Calculated results with some random noise added

Formula  Space group  Case  Method  Remark  Result
m-hafnium oxide  -  hafnium-site lanthanum neighboring hafnium-site zirconium (La_Hf–Zr_Hf)  approximate HSE  -  ε(0/1+) − E_v 0.44 eV
3C-silicon carbide  F-43m, #216  silicon-site phosphorus neighboring a carbon-site vacancy (P_Si–V_C)  approximate HSE  -  binding energy E_b for Fermi level at the conduction band minimum (positive if bound) 1.25 eV
2H-WSe2  P63/mmc  P on Se's site next to P on Se's site  approximate HSE  P_Se–P_Se(0) has its parts in two layers; P_Se–P_Se(-1) has its parts in two layers  ε(1−/0) − E_v 0.45 eV
wurtzite GaN  P63mc  C on Ga's site next to C on N's site  approximate HSE  the host may rearrange around C_Ga–C_N(+3)  binding energy E_b for (C_Ga–C_N)³⁺ formed from C_Ga²⁺ + C_N¹⁺ (positive if bound) 2.41 eV
ordered Hf0.5Zr0.5O2  Pc, #7  oxygen-site carbon neighboring oxygen-site nitrogen (C_O–N_O), modeled as an ordered alloy  approximate HSE  a level of C_O–N_O may be missing  E_c − ε(3−/1−) 1.61 eV
sapphire (alumina)  -  oxygen-site fluorine neighboring oxygen-site fluorine (F_O–F_O)  approximate HSE  -  binding energy E_b for neutral pair from neutral constituents (positive if bound) 2.72 eV
bixbyite In2O3  Ia-3  Si on In's site next to interstitial H  approximate HSE  -  binding energy E_b for Fermi level at the conduction band minimum (positive if bound) -0.01 eV
monoclinic zirconia  -  zirconium-site lanthanum neighboring zirconium-site titanium (La_Zr–Ti_Zr)  approximate HSE  the host may rearrange around La_Zr–Ti_Zr(+1)  ε(0/1+) − E_v 0.01 eV